Formula; Symmetry; System; Theory; Remark; Result
β-(In0.25Ga0.75)2O3/β-Al0.25In0.25Ga1.5O3 heterojunction on a (010) β-Ga2O3 substrate; -; -; an ML model of a dielectric-dependent hybrid + spin-orbit coupling; this method failed a lab check; conduction band offset E_c(β-Al0.25In0.25Ga1.5O3) − E_c(β-In0.5Ga1.5O3) 0.49 eV
ordered Sr0.125Ca0.875O; #108; substitutional S on the O site; ML-HSE; further charges may be stable; trap level E_t − E_v (0/1+) 0.58 eV
Bi3In5Mn2Pd4Pt18; #157; -; ML-r²SCAN; -; bulk elastic modulus 165 GPa
DyGaZn (11-20) surface; #187; -; ML-r²SCAN; -; surface formation energy 1.42 J/m^2
Pt (001) on top of YAlO3 (010) (orthorhombic perovskite type); -; -; ML-r2SCAN+rVV10 with HSE06 band edges; -; Schottky barrier Φ_n 4.59 eV
CInMo3; #221; -; ML-r²SCAN; -; electron-phonon resistivity at 300 K 41.3 μΩ cm
LaNi8Sn4Sr4; #3; -; ML-r²SCAN; -; formation energy -0.36 eV per atom
Ba2Cl5Rb; #71; -; ML-HSE; -; predicted E_gap 5.89 eV
triclinic HfZrO4 (001) [baddeleyite (001)]/cubic BeS (110) interface; -; -; ML-r2SCAN+rVV10; this method failed a lab check; work per unit area to separate the interface into two free surfaces 1.40 J/m^2
SrZrO3/CaHf0.25Ti0.75O3 heterojunction on a (001) SrTiO3 substrate; -; -; an ML model of a dielectric-dependent hybrid + spin-orbit coupling; this method failed a lab check; valence band offset E_v(SrZrO3) − E_v(CaHf0.25Ti0.75O3) -0.37 eV
S54Ag23Sb23 glass; -; -; ML-r2SCAN+rVV10; a learned potential made the glass; tensile modulus 29.3 GPa
ordered Ga0.75Al0.25As; #215; As self-interstitial, at the allowed chemical potentials that minimize its formation energy; ML-r2SCAN with HSE06 band edges; further charges may be stable; formation energy for E_F in the middle of the band gap 3.63 eV
GaN/In0.125Al0.5625Ga0.3125N heterojunction on a (0001) Al0.1875Ga0.8125N substrate; -; -; ML-HSE06 + spin-orbit coupling; this method failed a lab check; conduction band offset E_c(In0.125Al0.5625Ga0.3125N) − E_c(GaN) 0.24 eV
S8SiV4 (100) surface; #216; from the bulk band edges; ML-r²SCAN; -; E_vac − E_VBM 5.34 eV
CoFeO12V4; #4; -; ML-r2SCAN+U, with HSE06's ε∞; -; static ε_r 9.6
Pd2Pt3Sn5Tb5; #189; -; ML-r²SCAN; 4f levels left out; predicted E_gap 0.00 eV
CaGeO5Sn (212) surface; #2; from the bulk band edges; ML-r²SCAN; -; E_vac − E_VBM 7.65 eV
glassy Ni65Sc35; -; -; ML-r²SCAN; "a learned potential made the glass; the modulus is about 15% above a fully relaxed glass's"; tensile modulus 91 GPa
InSiS; P21/c; In vacancy; ML-r2SCAN with HSE06 band edges; further charges may be stable; trap level E_t − E_v (0/1+) 0.23 eV
AsFeTe; #31; -; ML-HSE; -; predicted E_gap 0.03 eV
KMn6P4; P-6m2; -; ML-r²SCAN; -; formation energy -0.54 eV per atom
Br3ITh; #12; -; ML-HSE; -; predicted E_gap 3.84 eV
Ag3MoPd12; #123; -; ML-r²SCAN; -; formation energy -0.05 eV per atom
face-centered cubic Al (110)/rhombohedral MgAl2Se4 (0001) interface; -; -; ML-r2SCAN+rVV10; this method failed a lab check; work per unit area to separate the interface into two free surfaces 0.26 J/m^2